Estimates, from a fitted model

For each compound: ML-estimated refractive index; ML-estimated fundamental band gap [eV]; ML-estimated melting temperature [kelvin]; ML-estimated atomic volume [Å³ per atom]
Pb₀.₅₆Cd₀.₄₄F₂ is 1.68, 5.74, 1057, 15.4
K₂BF₄ClO₄ is 1.37, 7.67, 518, 14.8
TeH₂ is 2.15, 3.23, 335, 21
PrTaMn₃Se₆O₁₉ is 1.90, 3.29, 1078, 14.5
Ge(SO₃)₂ is 1.69, 5.79, 638, 14.2
CsSc(GeO₃)₂ (C2/c) is 1.77, 5.08, 1653, 15.1
Li3TiNi3As5O19 is 1.87, 3.10, 1288, 11.5
Na2CaGeO4 is 1.64, 4.75, 1624, 13.8
H9RhN3Br3 is 1.89, 2.44, 530, 12.6
LiMnF₃ is 1.45, 7.22, 1104, 11.2
In6PbS10 (P3221) is 2.80, 1.93, 1178, 23
TlAgS₂ is 2.65, 1.31, 885, 25
Cs₂Ca₃Ge₂C₂O₁₂ is 1.65, 5.46, 1322, 15.1
In₀.₁₂Ga₀.₈₈As is 3.45, 1.23, 1326, 23
Ga₁.₆Cu₀.₄Se₂.₁ is 2.82, 1.73, 1323, 23
C₂MgO₆Sr (R3̄c) is 1.63, 6.80, 1332, 11.4